Machine-learning estimates, not calculations

Calculations on the 1NN complex of substitutional Nb on the Ga site with Cd substituting for Ga in wurtzite GaN with ML-HSE06 yield a binding energy evaluated at the conduction band's bottom of 0.19 eV.